Estimates only: a machine-learned model predicted what each named method would give, and no value below is a calculation or measurement. Some random noise has been added.

Within the surrogate r2SCAN+rVV10 approximation, the relaxed work of separation (cost per unit area of detaching the film, with the impurity on the more favourable face) for the Ta(110)/Ta2O5(100) (B-type pentoxide structure) junction incorporating an amount of Zr equivalent to 1.00 ML (remark: this method failed a lab check: a work of adhesion's change between two substrates) takes the value about 2.9 J/m2.
Modelling the Mo(110)/rock salt-type NaCl(110) interface with P impurities at 4.6e14 cm⁻² (remark: this method failed a lab check: a work of adhesion's change between two substrates) with surrogate r2SCAN+rVV10, one finds that the interfacial work of separation is 0.5 J/m².
The surrogate r2SCAN+rVV10 prediction for the relaxed interfacial work of separation of Pd(111) deposited over Cl at an areal density of 6.8 nm^-2 on C-ended tungsten carbide-type WC(0001) (remark: this method has passed no lab check, and failed one on pairs that react) is 1.32 J/m².
With exchange and correlation described by surrogate r2SCAN, the work of separation (relaxed separated slabs minus the joined interface, per unit area, with the impurity on its preferred side) for the Ir(111)/Sr-ended SrHfO3(010) (orthorhombic perovskite structure) stack with H at 14.0 atoms per nm² between the layers (remark: not checked against measurements) is 0.94 J/m².
In surrogate r2SCAN, the relaxed separation work associated with CoAl(110) in contact with Ta-ended tungsten carbide-type TaN(10-11) across an interface containing Mg at a coverage of 0.19 ML (remark: not checked against measurements) is 2.6 J/m2.
For the relaxed separation work (lower of the values for leaving the impurity on the film or on the substrate) of NiAl(110) on NiSi(111) (MnP structure) with B impurities at 4.4e14 cm⁻² trapped beneath the film (remark: this method has passed no lab check, and failed one on pairs that react), surrogate r2SCAN+rVV10 yields 3.0 J/m2.
For reference, the surrogate r2SCAN+rVV10 interfacial work of separation (both surfaces relaxed, impurity retained by the one that binds it more strongly) for an overlayer of Au(001) on rhenium diboride-type ReB2(10-10) with an amount of H equivalent to 1/2 ML at the buried interface (remark: this method has passed no lab check, and failed one on pairs that react) is 2.2 J/m2.
Surrogate r2SCAN | TiN(001) in contact with Ta3N5(110) (pseudobrookite structure) across an interface containing 6.2 atoms/nm² of O (remark: not checked against measurements) | interfacial work of separation | 0.8 J/m²
For the interfacial work of separation (both surfaces relaxed, impurity retained by the one that binds it more strongly) of the interface between Ir(001) and Ta2O5(110) (B-type pentoxide structure) containing O impurities at 4.1e14 cm⁻² (remark: not checked against measurements), surrogate r2SCAN yields 0.5 J/m².
Here the relaxed separation work (lower of the values for leaving the impurity on the film or on the substrate) for Na(110) in contact with SrF2(111) (fluorite structure) across an interface containing P impurities at 9.7e14 cm⁻² (remark: not checked against measurements) is given by surrogate r2SCAN as 0.2 J/m2.
Method: surrogate r2SCAN; property: relaxed separation energy per unit area; structure: an overlayer of Cu(001) on rutile-type MgF2(110) with 5.1 N atoms per square nanometre at the buried interface (remark: not checked against measurements); value: 0.1 J/m².
